At the ML-r2SCAN level, HoPSe4 [I41/acd] (remark: without LO-TO splitting) shows a highest Γ-point phonon frequency of 455 cm^-1.

According to ML-r2SCAN+U, SrV4O5F6 [P41] (remark: without LO-TO splitting) has a highest Γ-point phonon frequency of 826 cm^-1.

At the ML-r2SCAN level, CuS2 (copper sulfide) [Pnnm] (remark: without LO-TO splitting) shows a highest Γ-point phonon frequency of 484 cm^-1.

At the ML-r2SCANh level, ZrPuO4 (zirconium plutonium oxide) [I41/amd] (remark: without LO-TO splitting) shows a highest Γ-point phonon frequency of 652 cm^-1.

At the ML-r2SCAN level, Sr3MoN4 [Pmn21] (remark: without LO-TO splitting) shows a highest Γ-point phonon frequency of 862 cm^-1.

At the ML-r2SCAN+rVV10 level, Ca4Sr2Ge3Sb6 [Cmc21] (remark: without LO-TO splitting) shows a highest Γ-point phonon frequency of 240 cm^-1.

According to ML-r2SCAN+U, Fe2V11Mg12Na3O42 [Cc] (remark: without LO-TO splitting) has a highest Γ-point phonon frequency of 936 cm^-1.

According to ML-r2SCAN, SrPb2Cl6 (strontium lead chloride) [Pnnm] (remark: without LO-TO splitting) has a highest Γ-point phonon frequency of 227 cm^-1.

At the ML-r2SCAN level, Pd3Ir [Pm-3n] (remark: without LO-TO splitting) shows a highest Γ-point phonon frequency of 212 cm^-1.

At the ML-r2SCAN+rVV10 level, YSI [Pnma] (remark: without LO-TO splitting) shows a highest Γ-point phonon frequency of 321 cm^-1.

At the ML-r2SCAN+rVV10 level, ZnSr3KH2S7 [I-42m] (remark: without LO-TO splitting) shows a highest Γ-point phonon frequency of 2265 cm^-1.

According to ML-r2SCAN, SrZn2P4 (strontium zinc phosphide) [Fddd] (remark: without LO-TO splitting) has a highest Γ-point phonon frequency of 428 cm^-1.

According to ML-r2SCAN+rVV10, WOBr4 [I4] (remark: without LO-TO splitting) has a highest Γ-point phonon frequency of 702 cm^-1.

According to ML-r2SCAN+U, Ga2Pb2As4O11 [I4/mcm] (remark: without LO-TO splitting) has a highest Γ-point phonon frequency of 850 cm^-1.

At the ML-r2SCAN+rVV10 level, K9Mn2Ag3Se8 (potassium manganese silver selenide) [P63mc] (remark: without LO-TO splitting) shows a highest Γ-point phonon frequency of 224 cm^-1.

According to ML-r2SCAN+rVV10, AcKPo2 [R-3m] (remark: without LO-TO splitting) has a highest Γ-point phonon frequency of 117 cm^-1.

According to ML-r2SCAN, GaBa2SbO6 [I4/m] (remark: without LO-TO splitting) has a highest Γ-point phonon frequency of 731 cm^-1.

According to ML-r2SCAN, Cu3In2As4O16 [P21/c] (remark: without LO-TO splitting) has a highest Γ-point phonon frequency of 918 cm^-1.

According to ML-r2SCAN, K2PdH4 [I4/mmm] (remark: without LO-TO splitting) has a highest Γ-point phonon frequency of 1917 cm^-1.

According to ML-r2SCAN, PoPd3Se4O16 [R32] (remark: without LO-TO splitting) has a highest Γ-point phonon frequency of 853 cm^-1.

At the ML-r2SCANh level, Bi2ZnO4 (bismuth zinc oxide) [Pnma] (remark: without LO-TO splitting) shows a highest Γ-point phonon frequency of 649 cm^-1.

According to ML-r2SCAN, ordered Mg0.75Zn0.25O [Pmn21] (remark: without LO-TO splitting) has a highest Γ-point phonon frequency of 587 cm^-1.

According to ML-r2SCAN, CuAg2AsN4 [P1] (remark: without LO-TO splitting) has a highest Γ-point phonon frequency of 1583 cm^-1.

At the ML-r2SCAN level, Hf4V2InCu4Si [P2/m] (remark: without LO-TO splitting) shows a highest Γ-point phonon frequency of 340 cm^-1.

At the ML-r2SCAN level, W3NiC4 (tungsten nickel carbide) [Immm] (remark: without LO-TO splitting) shows a highest Γ-point phonon frequency of 730 cm^-1.

According to ML-r2SCAN, W6OBr3Cl7 [R32] (remark: without LO-TO splitting) has a highest Γ-point phonon frequency of 615 cm^-1.

According to ML-r2SCAN, Na3LuAl4O9 [P21/m] (remark: without LO-TO splitting) has a highest Γ-point phonon frequency of 799 cm^-1.

According to ML-PBE0, Nb2YGd2LaP2O16 [P2] (remark: without LO-TO splitting) has a highest Γ-point phonon frequency of 1034 cm^-1.

According to ML-r2SCANh, Ti4Nb2O13 (titanium niobium oxide) [C2/c] (remark: without LO-TO splitting) has a highest Γ-point phonon frequency of 903 cm^-1.

At the ML-r2SCANh level, PaLaSi2Te4Se2 [R-3m] (remark: without LO-TO splitting) shows a highest Γ-point phonon frequency of 299 cm^-1.

According to ML-r2SCAN, La4Ti3O12 (lanthanum titanium oxide) [R32] (remark: without LO-TO splitting) has a highest Γ-point phonon frequency of 763 cm^-1.

According to ML-r2SCAN, the Ru-Ga-Al compound RuGa2Al [P42/mnm] (remark: without LO-TO splitting) has a highest Γ-point phonon frequency of 388 cm^-1.